# Estimates from a network trained on simulations for known or invented materials

With ML-DFT-r2SCAN, we obtain for the (100) surface of YRuZn3 [Pm-3m] a work function of 3.6 eV.
Calculations on the (105) facet of BaPd2Si2 [I4/mmm, no. 139] with ML-DFT-PBEsol yield a work function of 3.0 eV.